Surrogate-model predictions

Crystal & Space group & Case & Functional & Remark & Double donor level (+2/+1) above Ev [eV] \\
\hline
hafnia & Pca2_1, no. 29 & indium replacing hafnium next to lutetium replacing hafnium & ML-estimated DFT-HSE06 & shallow levels aren't counted & 0.36 \\